Approximate values from a learned model for materials that may not exist

With ML-DFT (r2SCAN), we obtain for orthorhombic SrLaCu (Pmm2) a spectral width of the hyperbolic regime of 0.000 eV. With ML-DFT (r2SCAN), we obtain for tetragonal Li2Pd4GaAs3 (P-4m2) a spectral width of the hyperbolic regime of 0.000 eV. With ML-DFT (r2SCAN), we obtain for RuRh5Sb6 (P-1) a spectral width of the hyperbolic regime of 0.000 eV. Calculations on monoclinic Ba3AlGa2Ge3 (P21/c) with ML-DFT (r2SCAN) yield a spectral width of the hyperbolic regime of 0.003 eV. Calculations on rhombohedral Y2SnS (R-3m) with ML-r2SCAN+rVV10 yield a spectral width of the hyperbolic regime of 0.000 eV. With ML-DFT (r2SCAN), we obtain for tetragonal TiTaGe2As2 (P4mm) a spectral width of the hyperbolic regime of 0.000 eV. With ML-DFT (r2SCAN), we obtain for Gd2Co2Zn (Immm) a spectral width of the hyperbolic regime of 0.000 eV. Calculations on Tl2In (I4/mmm) with ML-DFT (r2SCAN) yield a spectral width of the hyperbolic regime of 0.000 eV. With ML-DFT (r2SCAN), we obtain for tetragonal BaMgFeSn2 (I-4m2) a spectral width of the hyperbolic regime of 0.000 eV. Calculations on tetragonal Zn4YRu3 (P4/mmm) with ML-DFT (r2SCAN) yield a spectral width of the hyperbolic regime of 0.000 eV. With ML-DFT (r2SCAN), we obtain for trigonal Y3MgGa (P3m1) a spectral width of the hyperbolic regime of 0.000 eV. Calculations on tetragonal ZrIn2Ir2 (P4/mbm) with ML-DFT (r2SCAN) yield a spectral width of the hyperbolic regime of 0.000 eV. Calculations on F2Zn3In (Cm) with ML-DFT (r2SCAN) yield a spectral width of the hyperbolic regime of 0.919 eV. Calculations on monoclinic Nb4C2O (C2/m) with ML-DFT (r2SCAN) yield a spectral width of the hyperbolic regime of 0.000 eV. Calculations on monoclinic Ho4Ni11In20 (C2/m) with ML-DFT (r2SCAN) yield a spectral width of the hyperbolic regime of 0.000 eV. Calculations on monoclinic SrAs6Bi2 (C2/m) with ML-r2SCAN+rVV10 yield a spectral width of the hyperbolic regime of 0.000 eV. Calculations on YCo2Ge (Pnma) with ML-DFT (r2SCAN) yield a spectral width of the hyperbolic regime of 0.000 eV. With ML-DFT (r2SCAN), we obtain for Ba4YCa5 (P4/mmm) a spectral width of the hyperbolic regime of 0.000 eV. With ML-DFT (r2SCAN), we obtain for orthorhombic Ag5GaSn2 (Pbam) a spectral width of the hyperbolic regime of 0.000 eV. With ML-r2SCAN+rVV10, we obtain for orthorhombic CeAsS (Pnma) a spectral width of the hyperbolic regime of 0.000 eV. Calculations on rhombohedral V10Fe9Ni2Pt3 (R3) with ML-DFT (r2SCAN) yield a spectral width of the hyperbolic regime of 0.000 eV. With ML-DFT (r2SCAN), we obtain for tetragonal ZrIr6Zn (P4/mmm) a spectral width of the hyperbolic regime of 0.000 eV. With ML-DFT (r2SCAN), we obtain for monoclinic Mg2Ir2B (C2/c) a spectral width of the hyperbolic regime of 0.000 eV. With ML-DFT (r2SCAN), we obtain for SbCu5Zn6 (P-3) a spectral width of the hyperbolic regime of 0.000 eV.